Estimates, from a fitted model

For each compound: ML-estimated Debye temperature [kelvins]; ML-estimated formation enthalpy [eV/atom]; ML-estimated mean atomic volume [Å³]
CuGa0.6Cr0.4O2, 460 -1.7 11.1
LaZrGe3, 320 -0.8 21
BMo3, 550 -0.26 12.9
FeSBr, 210 -0.63 22
YbSnGe3, 250 -0.39 22
Li8Lu9Si12Ir12Pb3, 260 -0.8 16.7
Nd2Al3Si2, 410 -0.62 20
Co2PtSb2Zn, 290 -0.29 16.8
Eu2Tc3Si5, 330 -0.64 17.8
Cu0.03Nb0.3Ta0.7S2, 260 -1.2 19.2
Ge2CS, 290 0.01 18.2
GeHo4Te7, 200 -1.3 30
SrLu2S4, 280 -2.4 23
Fe0.9Ni0.1Se0.963, 230 -0.37 18.2
Sc2In0.5Sn0.5Ru (P4/mmm, no. 123), 310 -0.68 19.5
ReSn3Mo4, 310 0.01 17.6
Zr0.9Te0.1 (P63/mmc, no. 194), 240 -0.32 23
MnAgBi, 150 0.01 23
Rb2H6PtO6, 260 -1.2 11.6
BaFe2Se2S, 210 -1.1 24
Ti0.99In0.01, 410 -0.03 17.7
TaFe5Al7, 520 -0.32 13.4
LiH6N4Br6Cl (P-1, no. 2), 170 -0.39 18.4
Sc5Ge3, 430 -1.0 20